{"compound": "Ca2CuF6", "space_group": "Cmce", "method": "ML-r2SCAN and HSE06", "optical anisotropy Δn": 0.021}
{"compound": "orthorhombic CsK2BSe3", "space_group": "Pmmn, No. 59", "method": "ML-r2SCAN + spin-orbit coupling", "conduction-band spin-splitting coefficient α [eV Å]": 0.0000}
{"compound": "tetragonal Mg5ZnNi4", "space_group": "P4/mmm, No. 123", "method": "ML-r2SCAN", "Fermi velocity v_F (rms) [×10⁵ m/s]": 6.52}
{"compound": "AlAu19", "space_group": "P4/mmm", "method": "ML-r2SCAN", "α_s (opaque sample) [%]": 21.6}
{"compound": "hexagonal Al2TiTe5", "space_group": "P6_3/mmc, No. 194", "method": "ML-r2SCAN+rVV10", "energy of cohesion [eV atom⁻¹]": 3.63}
{"compound": "La2B3C2", "space_group": "P2/m", "method": "ML-r2SCAN", "E_form (SOC) [eV atom⁻¹]": -0.50}
{"compound": "C4H2As4Ba", "space_group": "P21/c", "method": "ML-r2SCAN+rVV10 shifted to the HSE06 gap", "direct absorption edge (α = 10 μm⁻¹) [eV]": 2.89}
{"compound": "rhombohedral La3Ga13NiSn2Au5", "space_group": "R-3m, No. 166", "method": "ML-r2SCAN", "absolute DOS spin polarization at E_F [%]": 2.0}
{"compound": "Ni2Pd8Cu", "space_group": "C2/m", "method": "ML-r2SCAN", "C_abs/V of a small sphere in water (400–700 nm) [μm²/μm³]": 15.9}
{"compound": "orthorhombic PbMn(SeO3)2", "space_group": "Pnma, No. 62", "method": "ML-r2SCAN+U", "CB1–CB2 separation within the CBM spin channel [eV]": 0.03}
{"compound": "tetragonal Sc5Mg2Zn2Ag", "space_group": "P4/mbm, No. 127", "method": "ML-r2SCAN", "absorptive part of the interband relative permittivity at 0.5 eV": 77}
{"compound": "monoclinic Ba2SnTe2Se2 (001)", "space_group": "P2_1/m, No. 11", "method": "ML-r2SCAN+rVV10", "scalar surface stress ½ Tr f (positive if tensile) [N/m]": 0.16}